| compound | theory | remark | work of adhesion Wad (at most 2γ_metal) [J m-2] |
|---|---|---|---|
| NiAl(110)/Y-ended YB₂(112̄1) | ML-r2SCAN+rVV10 | this method failed a lab check | 2.13 |